# Output of a DFT surrogate for possibly hypothetical materials

orthorhombic TiZr2O6 (Pmna, orthorhombic) was studied in ML-r2SCAN, where its estimated band gap equals 3.50 eV. Within ML-r²SCAN+U+rVV10, monoclinic BaSrVTe4 (P2_1/m, monoclinic) (remark: without LO-TO splitting) is found to have a highest zone-center phonon of 273 cm-1. monoclinic Cd5Ga2Sn5 (P2/c, monoclinic) was studied in ML-r2SCAN, where its formation energy equals 0.11 eV/atom. Within ML-r2SCAN, YCrSiO5 (C2/c) is found to have an electronic permittivity of 4.03. tin indium gallium oxide glass (In/(Sn+In+Ga) = 0.35, Ga/(Sn+In+Ga) = 0.12) was studied in ML-r²SCAN+rVV10 (remark: a learned potential made the glass), where its formation energy equals -1.79 eV/atom. aragonite-type praseodymium borate was studied in ML-r2SCAN, where its mean lattice thermal conductivity with one isotope of each element at 300 K by the Boltzmann equation in r2SCAN equals 4.5 W/(m K). Rb3Bi2ScSe6 (C2/m) was studied in ML-HSE06, where its estimated band gap equals 2.44 eV. A neutral vacancy on the oxygen sublattice (V_O) in monoclinic Sc3Ti4Nb3FeO21 (P2_1/c, monoclinic) (at the O-rich extreme) was studied in ML-r²SCAN+U, where its formation energy equals 5.59 eV.